# Machine-learning estimates for real and hypothetical materials (not simulated directly)

When the (150) face of TbMnSi2 (Cmcm) is calculated with ML-RPBE, the adsorption energy of OH by RPBE is -1.08 eV. We ran ML-r²SCAN+rVV10 on a-ZnLaZrON (20.2 at.% Zn, 15.5 at.% La, 11.3 at.% Zr, 26.5 at.% O and 26.5 at.% N) (remark: a learned potential made the glass) and found that its Young's modulus is 92 GPa. We ran ML-DFT-r2SCAN on the (110) face of RbTlGeO3 (P-1) and found that its ionization potential is 4.50 eV. We ran ML-r²SCAN+rVV10 on amorphous silicon titanium boron oxide (Ti/(Si+Ti+B) = 0.19, B/(Si+Ti+B) = 0.06) (remark: a learned potential made the glass) and found that its formation energy is -2.99 eV/atom. When the (110) face of Ca7MgF16 (Fm-3m) is calculated with ML-DFT-r2SCAN, the surface energy is 0.69 J/m². When Nb3Ir on AlAs(110) is calculated with ML-DFT-r2SCAN, the interface energy is 1.16 J/m². When a neutral O vacancy in KV3Mo2O14 (Cm) (O-rich) is calculated with ML-r²SCAN+U, the formation energy is 1.36 eV. When Sc5Ga4 (P4/mnc) is calculated with ML-PBEsol + spin-orbit coupling, the resistivity at 300 K is 142 μΩ cm. We ran ML-r²SCAN+U+rVV10 on Ni3(S2O7)(SO4)2 (Cmcm) and found that its shear modulus is 48.5 GPa. We ran ML-DFT-r2SCAN on Al6Bi2SO11 (I-4m2) and found that its predicted band gap is 2.33 eV. We ran ML-HSE06 + spin-orbit coupling on the interface of In0.75Al0.1875Ga0.0625As0.75Sb0.25 with Al0.0625Ga0.9375Sb grown on InP(001) (remark: this method failed a lab check) and found that its electron barrier from the first layer into the second is 0.71 eV. We ran ML-HSE06 + spin-orbit coupling on GaAs0.5625Sb0.4375/In0.375Al0.5Ga0.125As on InP(001) (remark: this method failed a lab check) and found that its electron barrier from the first layer into the second is 0.09 eV. When a dilute As solute in Al (Fm-3m) is calculated with ML-DFT-r2SCAN, the heat of solution from its element is 0.78 eV. When an orthorhombic ZrSi2 (010)/tetragonal MnIr (110) junction is calculated with ML-r²SCAN+rVV10 (remark: this method failed a lab check), the work of separation is 4.79 J/m². When InGa5Pd2Rh5 (Amm2) is calculated with ML-r²SCAN, from the Fermi surface, the mean plasma frequency is 4.17 eV. We ran ML-r²SCAN+rVV10 with HSE06 band edges on P-4m2 Ga2AsP(100) [zincblende (110)] on Fm-3m Mg2Si(111) and found that its valence offset (film less substrate) is -0.35 eV.